Machine-learning estimates, not calculations

1. 3C-SiC (F-43m), Al on C's site next to Zn on C's site: ML-predicted HSE Eb for Fermi level in the middle of the gap (isolated defects minus complex) 1.38 eV
2. wurtzite zinc oxide, (F_i + Ni_i) complex: ML-estimated HSE Eb for (F_i–Ni_i)^{+} formed from F_i^{-} + Ni_i^{2+} (isolated defects minus complex) 1.32 eV
3. ferroelectric orthorhombic hafnium oxide, (Be_Hf + In_Hf) complex: ML-estimated HSE (remark: shallow levels aren't counted) ε(0/−) − Ev 1.08 eV
4. zinc blende aluminum arsenide, diffusion of the N_As-Va_As complex, charge state +3: ML-estimated HSE migration barrier 2.24 eV
5. ZnTe (F-43m), O on Te's site next to Si on Zn's site: estimated HSE Eb for (O_Te–Si_Zn)^{2+} formed from O_Te^{0} + Si_Zn^{2+} (isolated defects minus complex) 0.32 eV
6. alpha-gallium nitride, (Be_Ga + Cl_i) complex: ML-predicted HSE Eb for (Be_Ga–Cl_i)^{0} formed from Be_Ga^{-} + Cl_i^{+} (isolated defects minus complex) 1.74 eV
7. wurtzite aluminum nitride, (Cl_N + Li_Al) complex: estimated HSE (remark: shallow levels aren't counted) ε(2+/+) − Ev 0.28 eV
8. cubic BAs (F-43m), F on As's site next to Ti on B's site: ML-estimated HSE Eb for (F_As–Ti_B)^{-} formed from F_As^{-} + Ti_B^{0} (isolated defects minus complex) 2.41 eV
9. m-zirconia, (Hf_Zr + Si_O) complex: ML-HSE (remark: shallow levels aren't counted) ε(2+/0) − Ev 2.93 eV
10. zinc blende gallium arsenide, Te diffusing interstitially, charge state 0: surrogate r²SCAN migration barrier 0.92 eV
11. tetragonal strontium titanate, pair made of Sc on the Ti site and vanadium in an interstitial position: estimated HSE Eb for neutral defects (isolated defects minus complex) 2.79 eV
12. rutile SnO2 (P42/mnm), Br on O's site next to Ni on Sn's site: ML-HSE Eb for neutral defects (isolated defects minus complex) 2.96 eV